Machine-learned estimates follow: all values approximate what the named method would give, and none is a calculation or measurement. Some random noise has been added.

The interfacial work of separation that surrogate r2SCAN+rVV10 assigns to Pt-ended PtCoO<sub>2</sub>(0001) covered first with 1.0e15 oxygen atoms per square centimetre and then with Os(0001) (remark: this method has passed no lab check, and failed one on pairs that react) is 3.1 J/m^2.
For Ni(001) in contact with Mg-ended KMgF<sub>3</sub>(001) across an interface containing boron at 0.38 monolayer coverage (remark: not checked against measurements), the work of separation after relaxation at the surrogate DFT-r2SCAN level of theory is 0.5 J/m^2.
For a system consisting of the indium–manganese complex (In(Si)–Mn(Hf)) in zircon-type HfSiO₄, the surrogate DFT-HSE06 binding energy for neutral defects (positive = bound) is about 0.7 eV.
If surrogate DFT-r2SCAN is used for the Al_i defect at the plane of contact between NbH<sub>2</sub> and Si(110) (remark: an idealized interface), the resulting interface segregation energy (lowest-energy interface site minus semiconductor bulk site) is -2.7 eV.
This section concerns the Au(111)/B-ended ReB<sub>2</sub>(0001) boundary decorated with 1.4e15 atoms/cm² of nitrogen (remark: this method has passed no lab check, and failed one on pairs that react), whose relaxed film-substrate work of separation in surrogate r2SCAN+rVV10 is 0.4 J/m^2.
Note that the surrogate DFT-r2SCAN relaxed film-substrate work of separation for Ag(111) in contact with IrO<sub>2</sub>(110) across an interface containing chlorine impurities at 1.1e15 cm⁻² (remark: not checked against measurements) is 1.4 J/m^2.
The table lists the surrogate DFT-r2SCAN interface segregation energy (referenced to the dopant inside the semiconductor, negative if the best interface site attracts it) for one manganese atom in an interstitial position at the ScB<sub>2</sub>/Si(100) interface (remark: an idealized interface) as about -1.5 eV.
For an interstitial niobium atom at the boundary between Si(110) and a film of TiPt<sub>3</sub> (remark: an idealized interface), the segregation energy (energy change on moving the dopant from inside the semiconductor to its most stable interface site) at the surrogate DFT-r2SCAN level of theory is -1.9 eV.
The surrogate DFT-HSE06 value of the capture energy (drop in energy on adding one neutral interstitial to the neutral cluster) for Si-I containing interstitial fluorine attached to a vacancy decorated with three As on adjacent substitutional sites is 2.93 eV.
Modelling a Cu_i-H_O pair in bromellite (beryllium oxide) with surrogate DFT-HSE06, one finds that the association energy for neutral pair from neutral constituents (positive = bound) is 6.0 eV.
According to surrogate DFT-HSE06, the E$_{b}$ (isolated defects minus complex) for neutral pair from neutral constituents for the Zn–Ag complex ($\mathrm{Zn_{i}}$–$\mathrm{Ag_{i}}$) in rhombohedral lanthanum aluminum oxide equals about 0.6 eV.
Here the segregation energy (negative when the best interface site is more stable than a site inside the semiconductor) for zinc on a host lattice site at the junction of YZn<sub>3</sub> and Si(110) (remark: an idealized interface) is given by surrogate DFT-r2SCAN as -1.9 eV.
For the Al(111)-on-YB<sub>6</sub>(111) interface carrying 6.9 atoms of sulfur per square nanometre (remark: not checked against measurements), surrogate DFT-r2SCAN gives the relaxed work of separation (cost per unit area of detaching the film, with the impurity on the more favourable face) as 0.1 J/m^2.
